Estimates from a network trained on simulations:

Al0.4375Ga0.5625P0.6875Sb0.3125/In0.6875Al0.3125As on GaAs0.8125Sb0.1875(001) by ML-HSE06+SOC (remark: this method failed a lab check) → electron barrier from Al0.4375Ga0.5625P0.6875Sb0.3125 into In0.6875Al0.3125As -0.37 eV